Machine-learning estimates, not calculations

ML-HSE06 predicts that a substitutional titanium impurity at the indium site paired with a substitutional zinc impurity at the indium site in zinc-blende InP has a binding energy (positive if they attract) (between neutral defects) of 1.33 eV.
ML-HSE06 gives gallium hopping between interstitial positions in diamond-cubic C (charge state +3) a migration barrier of 2.4 eV.
surrogate HSE06 predicts that a substitutional nitrogen impurity at the oxygen site paired with interstitial lithium in tetragonal GeO$_{2}$ (remark: shallow levels aren't counted) has a transition level above valence band (+1/0) of 1.54 eV.
ML-estimated HSE06 predicts that a substitutional tin impurity at the silicon site paired with interstitial manganese in β-Si$_{3}$N$_{4}$ has a binding energy (positive if they attract) (Sn_Si(-2) + Mn_i(-1) → Sn_Si–Mn_i(-3)) of 0.01 eV.
ML-HSE06 gives a substitutional lutetium impurity at the hafnium site paired with a substitutional sodium impurity at the hafnium site in HfO$_{2}$ [Pca2$_{1}$] a binding energy (positive if they attract) (Lu_Hf(-1) + Na_Hf(-3) → Lu_Hf–Na_Hf(-4)) of -0.42 eV.
surrogate r2SCAN gives bromine hopping between interstitial positions in zinc-blende BAs (charge state +1) a migration barrier of 1.65 eV.
ML-predicted HSE06 gives Ta migration by the interstitial mechanism in Si [Fd-3m] (diamond-cubic, charge -1) a migration barrier of 2.18 eV.
estimated HSE06 predicts that a substitutional gallium impurity at the carbon site paired with a substitutional sulfur impurity at the carbon site in 4H-SiC [P6$_{3}$mc] has a binding energy (positive if they attract) (Ga_C(-1) + S_C(+2) → Ga_C–S_C(+1)) of 0.92 eV.
surrogate HSE06 predicts that Be on Ga's site next to Ge on Ga's site in CuAu-I ordered InGaAs2 [P-4m2] (an ordered alloy) has a binding energy (positive if they attract) (Fermi level at mid-gap) of 0.26 eV.
ML-predicted HSE06 predicts that a substitutional gallium impurity at the aluminum site paired with interstitial beryllium in wurtzite AlN has a binding energy (positive if they attract) (Ga_Al(0) + Be_i(+2) → Ga_Al–Be_i(+2)) of 0.14 eV.
ML-estimated HSE06 gives a substitutional gold impurity paired with interstitial chlorine in diamond-cubic Ge [Fd$\bar{3}$m] (remark: shallow levels aren't counted) a transition level above valence band (0/-1) of 0.52 eV.
ML-predicted HSE06 predicts that a vacancy of O next to interstitial K in MgO [Fm-3m] (remark: shallow levels aren't counted) has a transition level above valence band (+1/0) of 6.4 eV.
surrogate HSE06 gives vacancy-assisted diffusion of substitutional zinc on titanium sites in anatase TiO$_{2}$ (charge state -4) a migration barrier of 2.27 eV.
surrogate HSE06 gives Se on P's site next to interstitial K in zinc-blende GaP [F-43m] (remark: shallow levels aren't counted) a transition level above valence band (+2/0) of 2.11 eV.
ML-predicted HSE06 gives a substitutional silicon impurity at the boron site paired with interstitial cobalt in h-BN a binding energy (positive if they attract) (Si_B(0) + Co_i(+1) → Si_B–Co_i(+1)) of 0.85 eV.
ML-predicted HSE06 gives a fluorine antisite on the calcium site paired with a substitutional silicon impurity at the calcium site in CaF$_{2}$ [Fm$\bar{3}$m] (remark: shallow levels aren't counted) a transition level above valence band (-1/-3) of 6.84 eV.
ML-r2SCAN gives vacancy-assisted diffusion of substitutional arsenic on zinc sites in wurtzite ZnO (charge state +1) a migration barrier of 2.07 eV.
surrogate HSE06 gives C on O's site next to I on O's site in α-Al2O3 [R-3c] a binding energy (positive if they attract) (C_O(-1) + I_O(+1) → C_O–I_O(0)) of 1.29 eV.
ML-predicted HSE06 gives Be on Zr's site next to interstitial Mn in HfZrO4 [Pc] (an ordered alloy) a binding energy (positive if they attract) (between neutral defects) of 6.24 eV.
estimated HSE06 gives interstitial fluorine paired with interstitial potassium in m-ZrO$_{2}$ a binding energy (positive if they attract) (between neutral defects) of 4.5 eV.
surrogate HSE06 predicts that interstitial beryllium paired with interstitial hydrogen in hexagonal GaN has a binding energy (positive if they attract) (Be_i(+2) + H_i(+1) → Be_i–H_i(+3)) of -0.73 eV.
ML-HSE06 gives a substitutional zinc impurity at the molybdenum site paired with interstitial chlorine in 2H-MoS$_{2}$ (remark: shallow levels aren't counted) a transition level above valence band (-1/-2) of 0.94 eV.
ML-predicted HSE06 predicts that a substitutional phosphorus impurity at the oxygen site paired with a substitutional zirconium impurity at the indium site in bixbyite In$_{2}$O$_{3}$ (remark: shallow levels aren't counted) has a transition level above valence band (+2/0) of 1.76 eV.
ML-estimated HSE06 predicts that interstitial beryllium paired with interstitial nickel in Si$_{2}$N$_{2}$O [Cmc2$_{1}$] (remark: shallow levels aren't counted) has a transition level above valence band (+2/0) of 3.51 eV.